Calculated results with some random noise added

compound, system, method, result
4H-carborundum, pair made of a sulfur substitutional on carbon and a vanadium substitutional on silicon, approximate HSE, (0/+) defect level above the top of the valence band 2.6 eV
monoclinic HfO2, nearest-neighbour configuration of S occupying one O site and the Ti-on-Hf substitution, approximate HSE06, binding energy of the 0 complex 1.26 eV